Learned estimates of DFT results for known or invented materials

| Crystal | Space group | Case | Method | Remark | Result |
|---|---|---|---|---|---|
| amorphous Zn74Zr26 oxynitride with 27% N | - | - | ML-r2SCAN with HSE06's shift | a learned potential made the glass; this method failed a lab check | estimated Tauc gap energy E_T 2.8 eV |
| C12H24S4 | P1 | - | ML-HSE | - | estimated energy band gap 5.1 eV |
| Ba3CoGeO6 | R-3c | (11-20) surface plane, from the bulk band edges | ML-r²SCAN | - | ionization energy 2.7 eV |
| SrPdGa | P21/c | (011) surface plane | ML-r²SCAN | - | workfunction 2.5 eV |
| Li3BN2 | P42/mnm | - | ML-r²SCAN | - | CBM effective mass 0.7 m_e |
| glassy Al-La-O (cation ratio Al:La = 73:27) | - | - | ML-r2SCAN+rVV10 | a learned potential made the glass | volumetric mass density 4.2 g/cm3 |
| In2ScN3 | P3 | - | ML-r2SCANh | - | static ε_r 13 |
| TiTa4Te10 | P-1 | - | ML-r²SCAN | - | E_f -0.5 eV/atom |